Please note that all values here are machine-learned estimates of the indicated method's results, not actual calculations or measurements. Some random noise has been added.

In ML-predicted r2SCAN, the segregation energy (negative when the best interface site is more stable than a site inside the semiconductor) associated with As occupying one Ge site at the plane of contact between Hf (hcp) and Ge(110) (remark: an idealized interface) is -1.17 eV.
Using ML-predicted r2SCAN, we find that the work of adhesion (energy per area to part the interface into relaxed surfaces, leaving the impurity where the energy is lower) for Nb(110) in contact with BaO-ended BaTiO3(001) (cubic perovskite structure) across an interface containing 0.83 ML of F (remark: not checked against measurements) is 1.12 J/m².
The table lists the ML-predicted HSE06 binding energy (drop in energy from two distant neutral defects to one neutral pair) for Si occupying one Te site as a nearest neighbour of C at an interstitial site in zinc-blende ZnTe as about 2.80 eV.
System: a defect pair in SiGe, ordered as zinc blende (the real alloy is random) with the Mg-on-Ge substitution next to Sn on the Si sublattice; functional: ML-predicted HSE06; pair dissociation energy (energy needed to split the neutral pair into isolated neutral defects): about 0.1 eV.
The value we adopt for the ML-predicted r2SCAN+rVV10 work of separation of an interface holding 8.2 Ti atoms per square nanometre between Sn(100) and β-gallia-type Al2O3(100) (remark: this method failed a lab check: a work of adhesion's change between two substrates) is about 0.72 J/m².
Entry for germanium containing one Na atom in an interstitial position attached to a vacancy whose nearest neighbours include two Al: ML-predicted HSE06 capture energy (drop in energy on adding one neutral interstitial to the neutral cluster) = 1.5 eV.
The value we adopt for the ML-predicted HSE06 defect binding energy (pair and separate parts all uncharged, positive means bound) of Nb substituting for Si immediately neighbouring an extra Co atom between lattice sites in silicon is 1.56 eV.
For a pair of adjacent defects in germanium comprising P on the Ge sublattice and an extra Fe atom between lattice sites, the complex binding energy (sum of the two neutral formation energies minus that of the neutral pair) expected from ML-predicted HSE06 is 1.18 eV.
